These calculated values have been blurred a little, so none is exact

[approximate DFT-HSE06] InGaZnO4 in P2/m, Li on Zn's site next to W on In's site, an ordered alloy: (+/2+) charge transition level above the VBM = 2.08 eV
[approximate DFT-HSE06] zinc-blende SiGe in F-43m, vacancy of Si next to interstitial O, an ordered alloy (remark: v_Si–O_i(-2) can rearrange into a lower defect): E_bind for (V_Si–O_i)′′ from V_Si′′ + O_i× (positive if bound) = 0.87 eV
[approximate DFT-HSE06] θ-Al2O3 in C2/m, Ga on Al's site next to interstitial H: E_bind for neutral pair from neutral constituents (positive if bound) = 0.06 eV
[approximate DFT-HSE06] alpha-quartz SiO2 in P3_221, H interstitial complexed with S incorporated on the O sublattice (H_i–S_O): (-/+) charge transition level above the VBM = 4.77 eV
[approximate DFT-HSE06] wurtzite GaN in P63mc, F on N's site next to interstitial H: E_bind for Fermi level at the valence band maximum (positive if bound) = -0.99 eV
[approximate DFT-HSE06] 4H-SiC in P63mc, Ga on Si's site next to Si on C's site (remark: Ga_Si–Si_C(+1) can rearrange into a lower defect; Ga_Si–Si_C can rearrange into a lower defect): E_bind for (Ga_Si–Si_C)• from Ga_Si× + Si_C• (positive if bound) = 1.35 eV
[approximate DFT-HSE06] HfO2 in Pca21, vacancy of Hf next to a vacancy of O (remark: the host may rearrange around v_Hf–v_O(+2); a lower state of v_Hf–v_O(+2) may be missing; the host may rearrange around v_Hf–v_O(+1)): (+/2+) charge transition level below the CBM = 4.4 eV
[approximate DFT-HSE06] monoclinic ZrO2 in P2_1/c, F incorporated on the O sublattice complexed with C incorporated on the O sublattice (F_O–C_O) (remark: C_O–F_O(+7) may not be converged): (5+/7+) charge transition level above the VBM = 1.79 eV
[approximate DFT-HSE06] bixbyite In2O3 in Ia-3, Al on In's site next to Zn on In's site: (-/0) charge transition level above the VBM = 1.24 eV
[approximate DFT-HSE06] cubic C in Fd-3m, C self-interstitial complexed with an Al substitutional (C_i–Al_C): (-/0) charge transition level above the VBM = 2.31 eV
[approximate DFT-HSE06] alpha-quartz GeO2 in P3121, Al on Ge's site next to N on O's site: E_bind for (Al_Ge–N_O)′′ from Al_Ge′ + N_O′ (positive if bound) = -1.09 eV
[approximate DFT-HSE06] HfZrO4 in Pc, Ta on Hf's site next to a vacancy of Hf, an ordered alloy (remark: the host may rearrange around Ta_Hf–v_Hf(0); v_Hf(0) can rearrange into a lower defect; the host may rearrange around v_Hf(0); v_Hf can rearrange into a lower defect): E_bind for neutral pair from neutral constituents (positive if bound) = 3.24 eV
[approximate DFT-HSE06] h-BN in P63/mmc, C on B's site next to O on N's site: E_bind for neutral pair from neutral constituents (positive if bound) = 1.77 eV
[approximate DFT-HSE06] A-type La2O3, Zr incorporated on the La sublattice complexed with Hf incorporated on the La sublattice (Zr_La–Hf_La) (remark: a level of Hf_La–Zr_La(-1) may be missing; a level of Hf_La(0) may be missing): E_bind for (Hf_La–Zr_La)′ from Hf_La× + Zr_La′ (positive if bound) = 0.77 eV
[approximate DFT-r2SCAN] β-Ga2O3, Sn hopping between interstitial positions, +2 charge state: energy barrier for migration along [0 1 0] = 0.93 eV
[approximate DFT-HSE06] β-Si3N4, N-site vacancy complexed with Al incorporated on the Si sublattice (V_N–Al_Si): (0/2+) charge transition level above the VBM = 0.88 eV